Task: estimate the ML-r²SCAN with HSE06 band edges result for a vacancy on the bismuth sublattice in Sn<sub>5</sub>PtBiLu<sub>5</sub>O<sub>21</sub> (space group Cmcm) (remark: further charges may be stable).
Answer: ε(0/1+) − E<sub>v</sub> 0.78 eV

Task: estimate the ML-DFT (r2SCAN) result for CaNi2Cu4 (space group I4/mmm).
Answer: G 51 GPa